{"compound": "Ti4Mo2Tc3", "space_group": "C2/c", "method": "ML-DFT-r2SCAN", "Drude plasma energy ħΩ_p [eV]": 4.3}
{"compound": "a-HfO2 with a NbRu metal gate, interfacial oxygen 7 nm⁻²", "method": "ML-DFT-r2SCAN", "remark": "a learned potential made the glass", "unrelaxed interfacial separation energy per unit area [J m⁻²]": 3.0}
{"compound": "antimony triazide (Sb(N3)3)", "space_group": "P-1", "method": "ML-DFT-HSE06", "estimated band gap [eV]": 3.4}
{"compound": "ErGa2 on CdTe(001)", "method": "ML-DFT-r2SCAN", "γ_int [J m⁻²]": 0.1}
{"compound": "chromium diphosphide (CrP2)", "space_group": "Pnnm", "system": "(101) surface plane", "method": "ML-RPBE", "RPBE adsorption energy of CO [eV]": -1.0}
{"compound": "Al (111)/Nb2O5 (100) stack", "method": "ML-r²SCAN+rVV10 with HSE06 band edges", "Schottky barrier height for electrons [eV]": 0.3}
{"compound": "PtPb4 on Ge (111)", "method": "ML-r²SCAN with HSE06 band edges", "remark": "this method failed a lab check", "Schottky barrier height for electrons [eV]": 0.7}
{"compound": "Ca4P2O (001)/Pd3P2S8 (0001) heterojunction", "method": "ML-r²SCAN+rVV10 with HSE06 band edges", "valence band offset of Ca4P2O with respect to Pd3P2S8 [eV]": 1.8}